# Predictions of a model fitted to DFT (not simulated directly)

A nitrogen interstitial (N_{i}) in hexagonal aluminium nitride in P63mc, #186 was studied in ML-r2SCAN meta-GGA (remark: further charges may be stable), where its transition level above valence band (+1/0) equals 2.22 eV.

Within ML-PBEsol with spin–orbit coupling, tetragonal ThSb4As3 in P4222, #93 is found to have a phonon-limited resistivity at 300 K of 62 μΩ cm.

Within ML-HSE06 hybrid DFT, monoclinic Ge5As2Se6S2 in Cm, #8 is found to have a predicted band gap of 0.95 eV.

Oxygen-site fluorine (FO) in orthorhombic yttrium oxytungstate in P212121, #19 (in the growth that favours it most) was studied in ML-r2SCAN with HSE06 band edges (remark: further charges may be stable), where its formation energy with Fermi level in mid gap equals -0.72 eV.